Wherever a method is named below, the value is a machine-learned estimate of what it would give, not a calculation or measurement. Some random noise has been added.

In this work, the best-site segregation energy (interface minus semiconductor interior) for the oxygen interstitial at the plane of contact between YPb2 and Si (001) (remark: an idealized interface) at the ML-estimated r²SCAN level is -1.2 eV.
ML-estimated r²SCAN | the Rh2Sn (relaxed from COD 1522864)/Ge (001) heterointerface hosting sulfur occupying one Ge site (remark: an idealized interface) | segregation energy (energy change on moving the dopant from inside the semiconductor to its most stable interface site) | -1.87 eV
We report the ML-estimated r²SCAN segregation energy (best interface site versus semiconductor bulk, negative values favour pile-up) for a substitutional aluminum atom at the interface between Ag and Si (110) (remark: an idealized interface) as -0.7 eV.
The predicted dopant segregation energy for tin substituting for Si at the buried interface of La-covered Si (001) (remark: an idealized interface), using ML-estimated r²SCAN, is -0.44 eV.
Density functional theory with ML-estimated r²SCAN puts the dopant segregation energy for lithium at an interstitial site placed at the Pd5B2 (relaxed from COD 1525620)-on-Si (111) interface (remark: an idealized interface) at -1.0 eV.
The energy of segregation (dopant at the optimal interface site minus dopant in the semiconductor) that ML-estimated r²SCAN assigns to Rh2Sn (relaxed from COD 1522864) on Si (111) with one ruthenium atom in an interstitial position at the interface (remark: an idealized interface) is -2.2 eV.
Within the ML-estimated r²SCAN approximation, the interface segregation energy (referenced to the dopant inside the semiconductor, negative if the best interface site attracts it) for the As_Si substitutional defect at the Pt (fcc)/SiGe (001) interface (remark: an idealized interface) takes the value -1.40 eV.
